Values estimated by a neural network for real and hypothetical materials:

formula  space group  theory  result
Y4Co2Cu3Ni6B8C  I4/mmm  ML-DFT (r2SCAN)  minimum plasma frequency 2.20 eV
LaHfWPt2  I-4m2  ML-DFT (r2SCAN)  stiffness matrix element C33 212 GPa